Approximate values: calculated results with some random noise added.

Within the approximate HSE06 approximation, the association energy (neutral defects, positive means attraction) for Cl replacing S paired with Re replacing Mo in 2H-MoS₂ (P6₃/mmc) (remark: the donor level of Re_Mo is probably too deep) takes the value 0.39 eV.
For the association energy (neutral defects, positive means attraction) of Sn replacing In paired with Sn replacing In in zincblende InP, approximate HSE06 yields about -0.53 eV.
Approximate HSE06 association energy (neutral defects, positive means attraction) for an O vacancy defect paired with an interstitial H atom in A-type La₂O₃ (remark: the atom fills the vacancy): about 3.2 eV.
Note on B replacing Si paired with an interstitial H atom in 3C-SiC (F4̄3m): association energy (neutral defects, positive means attraction) with approximate HSE06 is about 4.52 eV.
For Si replacing Al paired with a N self-interstitial in wurtzite AlN (P6₃mc), the association energy (neutral defects, positive means attraction) at the approximate HSE06 level of theory is about 4.71 eV.
The predicted association energy (neutral defects, positive means attraction) for B on Si's site next to interstitial O in diamond cubic Si (Fd-3m), using approximate HSE06, is -0.13 eV.
If you need the association energy (neutral defects, positive means attraction) for Sr replacing La paired with Y replacing La in A-La₂O₃, approximate HSE06 gives about 0.20 eV.
The approximate HSE06 data give the association energy (neutral defects, positive means attraction) for B replacing Ga paired with Mg replacing Ga in wurtzite GaN as about 0.9 eV.
The approximate HSE06 functional places the association energy (neutral defects, positive means attraction) for N on O's site next to interstitial Li in α-quartz SiO2 (P3221) at about 5.7 eV.
Estimated association energy (neutral defects, positive means attraction) for Re replacing W paired with a W vacancy defect in tungstenite (WS₂) (P6₃/mmc) (remark: the donor level of Re_W is probably too deep) (approximate HSE06): about 1.1 eV.
